Estimated by a model fitted to DFT

crystal, space group, system, method, result
4H-SiC, P63mc, nearest-neighbour pair of one Mg atom in place of a host Si atom and one Al atom in place of a host C atom, ML-predicted HSE06, defect-pair binding energy for Al_C(+1) + Mg_Si(-1) → Al_C–Mg_Si(0) 2.21 eV
monoclinic ZrO2, -, Fe replacing a Zr atom paired with a Mg atom occupying a Zr site, ML-predicted HSE06, stabilization energy of the pair in Fe_Zr(+1) + Mg_Zr(+1) → Fe_Zr–Mg_Zr(+2) 0.23 eV
monoclinic HfO2, P21/c, F_i interstitial beside a Br_O substitution, ML-HSE06, neutral binding energy 4.8 eV
α-GaN, -, nearest-neighbour pair of a single Li atom replacing Ga and the Sn-on-Ga substitution, ML-estimated HSE06, binding energy (attraction positive) for Li_Ga(-1) + Sn_Ga(+1) → Li_Ga–Sn_Ga(0) 0.63 eV
α-Al2O3, R-3c, substitutional Ti on the Al site and Sn substituting for Al side by side, ML-HSE06, binding energy (positive if they attract) (Fermi level at the valence band's top) -0.4 eV